Properties predicted by machine learning for materials that may not exist (not calculations).

ML-PBEsol run on MgAg3Pd4 in R-3m finished: energy of formation = -0.25 eV/atom
ML-r2SCAN run on CdRbCsH4 in Cmcm finished: energy of formation = -0.21 eV/atom
ML-r2SCAN run on SrAg2P2O7 in C2/m finished: energy of formation = -2.16 eV/atom
ML-r2SCAN run on NbVC in R3m finished: energy of formation = -0.50 eV/atom
ML-r2SCAN run on Al3ZnGeN5 in P2221 finished: energy of formation = -1.09 eV/atom
ML-r2SCAN run on Sn3AlSr in I4mm finished: energy of formation = -0.26 eV/atom
ML-r2SCAN+rVV10 run on C7H4O3Pb in P21/c finished: energy of formation = -0.43 eV/atom
ML-r2SCAN+rVV10 run on PbBiCsBr6 in P-31c finished: energy of formation = -1.16 eV/atom
ML-HSE06 run on Mn12Pb11O36C in P1 finished: energy of formation = -1.53 eV/atom
ML-r2SCAN run on RuTiCa2O6 in P21/c finished: energy of formation = -2.74 eV/atom
ML-r2SCAN+U run on AlMo5O9 in P2/c finished: energy of formation = -2.12 eV/atom
ML-r2SCAN run on InTcFe2 in Fm-3m finished: energy of formation = 0.24 eV/atom
ML-r2SCAN run on Co2MgAsN in Cmcm finished: energy of formation = -0.23 eV/atom
ML-r2SCAN run on SnRh2Y in P4/mmm finished: energy of formation = -0.75 eV/atom
ML-r2SCAN run on Dy4Nd3K9As6O26 in P-3m1 finished: energy of formation = -2.53 eV/atom
ML-r2SCAN run on Ti2FeZr6 in P-62m finished: energy of formation = 0.04 eV/atom